Estimates, from a fitted model

# ML-estimated elastic stiffness c_11 [GPa]; ML-estimated Young modulus [gigapascals]; ML-estimated thermal conductivity [W m⁻¹ K⁻¹]; ML-estimated Debye temperature [K]
Ru-Pd compound Ru0.77Pd0.23 460 369 71 465
CaI3 (calcium iodide) 25 16.8 1.0 121
Zn2Sn [Fm-3m] 78 60 52 238
NiCa2Br2O2 120 65 3.3 271
La-In compound LaIn 62 56 13 184